- inverse spinel Al$_{2}$NiO$_{4}$ (space group Imma, no. 74), (1 1 0) facet, from the bulk band edges: ML-r²SCAN+U valence band maximum below the vacuum level 5.84 eV
- BeB$_{2}$O$_{4}$ (space group I-4, no. 82), (1 0 1) facet, from the bulk band edges: ML-HSE06 hybrid DFT valence band maximum below the vacuum level 9.76 eV
- CaPF$_{7}$ (space group P-1, no. 2), (0 1 -1) facet, from the bulk band edges: ML-HSE06 hybrid DFT valence band maximum below the vacuum level 10.75 eV
- Zr2O3(CO3) (space group P21/c), (010) surface, from the bulk band edges: ML-HSE06 hybrid DFT valence band maximum below the vacuum level 8.72 eV
- Ca2Sc2O5 (space group P-3m1), (10-11) surface, from the bulk band edges: ML-r2SCAN meta-GGA valence band maximum below the vacuum level 4.95 eV
- ordered GaSb$_{0.5}$As$_{0.5}$ (space group I-42d, no. 122), (0 0 1) facet, from the bulk band edges: ML-HSE06 hybrid DFT valence band maximum below the vacuum level 4.78 eV
- SrZnO$_{3}$ (space group P-1, no. 2), (0 1 0) facet, from the bulk band edges: ML-HSE06 hybrid DFT valence band maximum below the vacuum level 5.43 eV
- CoRh$_{3}$O$_{6}$ (space group Ia-3, no. 206), (1 1 1) facet, from the bulk band edges: ML-HSE06 hybrid DFT valence band maximum below the vacuum level 6.27 eV
- ScLi$_{2}$IO$_{6}$ (space group R3, no. 146), (01-15) facet, from the bulk band edges: ML-HSE06 hybrid DFT valence band maximum below the vacuum level 8.62 eV
- Be$_{3}$Si$_{2}$GeO$_{9}$ (space group Cm, no. 8), (1 0 1) facet, from the bulk band edges: ML-r2SCAN meta-GGA valence band maximum below the vacuum level 8.21 eV
- TiCrF6(101) surface (space group C2/m), from the bulk band edges: ML-r²SCAN+U valence band maximum below the vacuum level 6.20 eV
- CsTiCl$_{3}$·2H$_{2}$O (space group P-1, no. 2), (0 2 1) facet, from the bulk band edges: ML-HSE06 hybrid DFT valence band maximum below the vacuum level 6.15 eV
- Ba$_{4}$CuO$_{5}$ (space group C2/m, no. 12), (0 1 0) facet, from the bulk band edges: ML-r2SCAN meta-GGA valence band maximum below the vacuum level 2.59 eV
- Ni$_{6}$Cd$_{3}$SrBaO$_{11}$ (space group P321, no. 150), (11-20) facet, from the bulk band edges: ML-r2SCAN meta-GGA valence band maximum below the vacuum level 4.54 eV
- cubic double perovskite WMgSr$_{2}$O$_{6}$, (1 0 0) facet, from the bulk band edges: ML-r2SCAN meta-GGA valence band maximum below the vacuum level 4.79 eV
- FeSr$_{3}$Si$_{3}$P$_{10}$ (space group P4$_{1}$, no. 76), (1 1 2) facet, from the bulk band edges: ML-r2SCAN meta-GGA valence band maximum below the vacuum level 4.63 eV
- ordered Al$_{0.5}$In$_{0.5}$P (space group P6$_{3}$mc, no. 186), (11-20) facet, from the bulk band edges: ML-HSE06 hybrid DFT valence band maximum below the vacuum level 5.75 eV
- AgGdSrS$_{3}$ (space group C2/m, no. 12), (0 1 0) facet, from the bulk band edges: ML-r²SCAN+rVV10 valence band maximum below the vacuum level 4.37 eV
- ErRbS$_{2}$ (space group R-3m, no. 166), (10-14) facet, from the bulk band edges: ML-HSE06 hybrid DFT (remark: 4f levels left out) valence band maximum below the vacuum level 5.16 eV
- ZrMg$_{4}$As$_{4}$ (space group P-1, no. 2), (0 1 -1) facet, from the bulk band edges: ML-HSE06 hybrid DFT valence band maximum below the vacuum level 4.67 eV
- Zn$_{4}$S$_{3}$Cl$_{2}$ (space group I-4m2, no. 119), (1 0 0) facet, from the bulk band edges: ML-HSE06 hybrid DFT valence band maximum below the vacuum level 7.26 eV
- BeCd$_{2}$Te$_{3}$ (space group P2$_{1}$/c, no. 14), (1 0 0) facet, from the bulk band edges: ML-r²SCAN+rVV10 valence band maximum below the vacuum level 5.44 eV
- Au$_{2}$BaS$_{2}$ (space group I4$_{1}$/amd, no. 141), (1 0 1) facet, from the bulk band edges: ML-HSE06 hybrid DFT valence band maximum below the vacuum level 4.81 eV
- AlP (space group F-43m, no. 216), (1 1 0) facet, from the bulk band edges: ML-r2SCAN meta-GGA valence band maximum below the vacuum level 5.92 eV